Estimates, from a fitted model

Columns: ML-estimated θ_D [kelvin]; ML-estimated melting point [K]; ML-estimated thermal conductivity k [W/(cm K)]; ML-estimated bulk modulus K [GPa]; ML-estimated maximum zone-centre phonon frequency [cm⁻¹]
FeSbPd: 237, 1168, 0.110, 110, 209
Na6Ca2C4SO16: 434, 1125, 0.0144, 52, 1614
Ca2PtSi3: 369, 1582, 0.155, 76, 416
YbTlRh0.2Cu3.8: 237, 1110, 0.259, 100, 259
YbIr2Sn: 216, 2018, 0.233, 190, 211
Rh3Sb14 (Fddd): 227, 940, 0.060, 78, 210
PbAuBr5: 105, 493, 0.00381, 14, 227
Ba5ZrEu2Ta2O15: 381, 2461, 0.0270, 130, 768